compound; theory; remark; Schottky barrier Φ_n [eV]
Sc(0001) contact to MoSSe monolayer (Se side down); ML-r2SCAN+rVV10 with HSE06 band edges; this method failed a lab check; 0.68
HfTe2 contact to Sb2Te3 monolayer; ML-r2SCAN+rVV10 with HSE06 band edges; this method failed a lab check; 0.36
monolayer PtTe2 on RhTe2; ML-r2SCAN+rVV10 with HSE06 band edges; this method failed a lab check; 0.74
Ga(010) contact to BiOCl monolayer; ML-r2SCAN+rVV10 with HSE06 band edges; this method failed a lab check; -0.19
monolayer InSe on CoSi2(110); ML-r2SCAN+rVV10 with HSE06 band edges; this method failed a lab check; 0.51
Pd(100) contact to α-In2Se3 monolayer (tetrahedral In down); ML-r2SCAN+rVV10 with HSE06 band edges; this method failed a lab check; 0.42
ZrN(100) contact to WSi2N4 monolayer; ML-r2SCAN+rVV10 with HSE06 band edges; this method failed a lab check; -0.05
CoSi2(111) contact to ZrSe2 monolayer; ML-r2SCAN+rVV10 with HSE06 band edges; this method failed a lab check; 0.30
NbSe2 contact to α-In2Se3 monolayer (tetrahedral In down); ML-r2SCAN+rVV10 with HSE06 band edges; this method failed a lab check; 1.34
Pd(110) contact to SnO monolayer; ML-r2SCAN+rVV10 with HSE06 band edges; this method failed a lab check; 2.19
1T-TaSe2 contact to Bi2Se3 monolayer; ML-r2SCAN+rVV10 with HSE06 band edges; this method failed a lab check; -0.38
PdTe2 contact to WSSe monolayer (Se side down); ML-r2SCAN+rVV10 with HSE06 band edges; this method failed a lab check; 1.37